Machine-learning estimates, not calculations

surrogate HSE06 hybrid DFT run on 4H-SiC in P63mc, Pt on C's site next to interstitial N finished: binding energy ((Pt_C–N_i)⁻ from Pt_C⁰ + N_i⁻, positive = bound) = 1.64 eV